Surrogate-model predictions

With surrogate HSE06, we obtain for the Ag_Al-Zr_Al pair in wurtzite AlN (P63mc) (remark: shallow levels aren't counted) a location of ε(+1/0) above the valence band edge of 0.73 eV. Calculations on Te substituting for O with Y substituting for Zr as its nearest neighbour in Hf0.5Zr0.5O2 in hafnia's polar orthorhombic form, with Hf and Zr in alternate (001) planes with ML-estimated HSE06 (remark: shallow levels aren't counted) yield a +1/-1 thermodynamic level (from VBM) of 2.2 eV. Calculations on yttrium in place of one hafnium atom beside substitutional sodium on the hafnium sublattice in m-HfO2 with estimated HSE06 (remark: shallow levels aren't counted) yield a transition level above valence band (-1/-2) of 1.17 eV. Calculations on Fe replacing an Al atom paired with an extra, interstitial Be atom in α-Al2O3 with surrogate HSE06 (remark: shallow levels aren't counted) yield an energy of the +2/+1 transition above the valence band top of 2.69 eV. Calculations on the nearest-neighbour configuration of a vacancy left by a missing P atom and As occupying one In site in zinc-blende InP with ML-estimated HSE06 (remark: shallow levels aren't counted) yield a (+2/+1) level measured from the valence band maximum of 0.35 eV. With ML-estimated HSE06, we obtain for As at a Ga site paired with a Ge_Ga substitution in β-Ga2O3 (remark: shallow levels aren't counted) a +3/+1 level, VBM-referenced of 2.54 eV. Calculations on the As_Ga substitutional defect with a single Hf atom replacing In as its nearest neighbour in InGaZnO4 (P2/m) (an ordered alloy) with estimated HSE06 (remark: shallow levels aren't counted) yield a ε(+3/+1) referenced to the valence band edge of 2.42 eV. With ML-estimated HSE06, we obtain for a Cu atom at an interstitial site beside As substituting for Si in c-Si (remark: shallow levels aren't counted) an energy of the +2/+1 transition above the valence band top of 0.57 eV. Calculations on a Be_i interstitial beside Ta at a Zr site in monoclinic ZrO2 (P21/c) with ML-estimated HSE06 (remark: shallow levels aren't counted) yield a ε(0/-1) referenced to the valence band edge of 4.92 eV. Calculations on vanadium on the silicon site paired with gold on the carbon site in 4H-SiC (P63mc, hexagonal) with surrogate HSE (remark: shallow levels aren't counted) yield an E(+/0) - E_VBM of 0.77 eV. Calculations on a S atom occupying an As lattice site neighboring a vanadium interstitial in CuAu-I ordered In0.5Ga0.5As (No. 115) (ordered mixed crystal) with surrogate HSE06 (remark: shallow levels aren't counted) yield a (0/2+) charge transition level above the VBM of 0.47 eV. With ML-estimated HSE06, we obtain for a complex of a Cu atom occupying a Ga site and a Fe atom occupying a Ga site in wurtzite GaN (remark: shallow levels aren't counted) a ε(+1/0) referenced to the valence band edge of 0.02 eV.